SrSiO(CaO3) (P21/c) by ML-r2SCAN → electron effective mass 0.48 m₀
BiF8NaSr2 (I4/mmm), (001) face by ML-r2SCAN → surface energy γ 0.49 J m-2
BInS6SrZr (R-3) by ML-r2SCAN → modulus of rigidity 18.6 GPa
amorphous zinc silicon niobium tin oxide (Si/(Zn+Si+Nb+Sn) = 0.28, Nb/(Zn+Si+Nb+Sn) = 0.21, Sn/(Zn+Si+Nb+Sn) = 0.09) by ML-r2SCAN+rVV10 (remark: a learned potential made the glass) → energy of formation from the elements -2.37 eV atom⁻¹
ErHgRbTe3 (Cmcm), neutral Hg vacancy, Hg-rich limit by ML-r2SCAN+rVV10 → defect formation enthalpy ΔH_f 1.39 eV
film of VP4 on AlN(000-1) by ML-r2SCAN with HSE06 band edges (remark: this method failed a lab check) → n-type Schottky barrier height 2.30 eV
Mo2Ta3V (P4/mmm), (103) face by ML-r2SCAN → E_vac − E_F 4.68 eV
neodymium gallate (P-1), O vacancy hopping, ion charge: -2, path: the easiest by ML-HSE06 on a learned potential's paths → migration energy 0.53 eV
Ca(001) in contact with YTaO4(−111) by ML-r2SCAN+rVV10 (remark: this method failed a lab check) → ideal work of separation 1.06 J m-2
In0.875Al0.125As0.8125Sb0.1875/Al0.125Ga0.875As0.1875Sb0.8125 heterostructure, pseudomorphic on GaSb(001) by ML-HSE06 with spin–orbit coupling (remark: this method failed a lab check) → valence band discontinuity ΔE_v (positive if higher in In0.875Al0.125As0.8125Sb0.1875) -0.37 eV
Be6HgPoS2Te4 (P1) by ML-r2SCAN+rVV10 → predicted energy gap 1.89 eV
AgIn2PSe2 (I-4m2), interstitial H by ML-r2SCAN+rVV10 with HSE06 band edges (remark: further charges may be stable) → trap level E_t − E_v (+/0) 0.86 eV
Co(0001) in contact with Ta-ended Ta2AlC(0001) by ML-r2SCAN+rVV10 (remark: this method failed a lab check) → ideal work of separation 5.34 J m-2
a-TeMgON (21.7 at.% Te, 19.2 at.% Mg, 52 at.% O and 7.1 at.% N) by ML-r2SCAN+rVV10 (remark: a learned potential made the glass) → energy of formation from the elements -1.72 eV atom⁻¹
film of W2B on AlGaN2(10-10) by ML-r2SCAN with HSE06 band edges (remark: this method failed a lab check) → n-type Schottky barrier height 1.55 eV
O3VW (C2/c) by ML-r2SCAN+U (remark: without LO-TO splitting) → maximum zone-center phonon frequency (no LO-TO splitting) 678 cm⁻¹
tetragonal Ta2Se(001)/trigonal Te(10-10) Schottky contact by ML-r2SCAN+rVV10 with HSE06 band edges (remark: this method failed a lab check) → n-type Schottky barrier height 0.08 eV
film of NiGe on CdZnTe2(001) by ML-r2SCAN → interfacial energy per unit area (γ_int) 1.15 J m-2
BMoO6V2 (R3) by ML-r2SCAN+U → hole effective mass m_h* 8.0 m₀
film of AuAl2 on Si(001) by ML-r2SCAN with HSE06 band edges (remark: this method failed a lab check) → n-type Schottky barrier height 0.68 eV
Ba3Te4NbO15 (P4/mbm) by ML-r2SCAN → bulk modulus B 99 GPa
Na2Ca4Mg3Be3Pb3O22 (P4122) by ML-r2SCAN+rVV10 → electron effective mass 0.87 m₀
Fm-3m SrCl2(110) on F-43m AlAs(110) by ML-r2SCAN+rVV10 with HSE06 band edges → valence band discontinuity ΔE_v (positive if higher in SrCl2) -3.61 eV
ThTe2Br2 bilayer by ML-r2SCAN+rVV10 (remark: this method failed a lab check) → W_sep 0.229 J m-2